Note: every value here is a machine-learned estimate of the named method's result; none was calculated or measured. Some random noise has been added.

For a defect pair in SiGe (F-43m) with S substituting for Si next to Sr at a site normally held by Ge, estimated HSE06 gives the neutral-state binding energy as 2.8 eV.
For the P-on-Si substitution at the buried interface of Tl-covered SiGe(001) (remark: an idealized interface), the estimated r2SCAN dopant segregation energy is -0.68 eV.
Here the relaxed film-substrate work of separation for the Rh(111)/β-YF3-type YF3(010) junction incorporating a sheet density of 1.3e15 Mn atoms per cm² (remark: not checked against measurements) is given by estimated r2SCAN as about 0.77 J/m2.
Within estimated HSE06, the defect-defect binding energy for one Ni atom in place of a host Ge atom and B on the Si sublattice side by side in SiGe, ordered as zinc blende (the real alloy is random) (remark: all defects neutral) comes to -0.1 eV.
For S substituting for Ge and N on a host lattice site side by side in Ge (remark: all defects neutral), the pairwise binding energy expected from estimated HSE06 is 1.93 eV.
We report the estimated HSE06 neutral-pair binding energy (positive when the pair is more stable than its separate neutral parts) for interstitial Al immediately neighbouring Mg at a site normally held by Al in θ-Al2O3 as 6.9 eV.
The estimated r2SCAN functional places the energy of segregation (dopant at the optimal interface site minus dopant in the semiconductor) for a substitutional Ga atom located at the Si(111)/Ga (α-gallium) boundary (remark: an idealized interface) at -0.50 eV.
For a single Hf interstitial in the first coordination shell of one B atom in an interstitial position in SiGe (F-43m), the complex binding energy (sum of the two neutral formation energies minus that of the neutral pair) expected from estimated HSE06 is 2.11 eV.
Going by estimated HSE06, the pair binding energy (energy of the isolated neutral defects minus that of the neutral pair) for the Cr-on-Sc substitution and Si substituting for O side by side in bixbyite Sc2O3 should be 2.0 eV.
For Se on the O sublattice directly beside a single Al interstitial in ZnO (remark: all defects neutral), the estimated HSE06 pairwise binding energy is -0.9 eV.
For the Ag(111)/MoSi2(001) (molybdenum disilicide structure) boundary decorated with S impurities at 7.6e14 cm⁻² (remark: not checked against measurements), we find the estimated r2SCAN relaxed work of separation (cost per unit area of detaching the film, with the impurity on the more favourable face) to be 0.48 J/m².
Within the estimated HSE06 approximation, the defect-pair binding energy for monolayer WSe2 with one Cl atom adsorbed on the sheet sitting right next to substitutional Na on the W site (remark: all defects neutral) takes the value about 1.2 eV.
For the binding energy (cost of moving the two defects far apart, all species neutral) for Ta substituting for Ge immediately neighbouring Mg on the Ge sublattice in SiGe (F-43m), the estimated HSE06 value is 1.1 eV.
The estimated HSE06 number for the binding energy (separated minus paired, all defects neutral) of a single Y atom replacing Si and F occupying one O site in adjacent positions in the SiO2 (P3221) lattice is 6.6 eV.
This section concerns a film of TiN(001) on TiO2-ended cubic perovskite-type SrTiO3(001) with 5.3 atoms/nm² of Ti at the interface (remark: this method failed a lab check: a work of adhesion's change between two substrates), whose work of adhesion (energy per area to part the interface into relaxed surfaces, leaving the impurity where the energy is lower) in estimated r2SCAN+rVV10 is 1.7 J/m2.
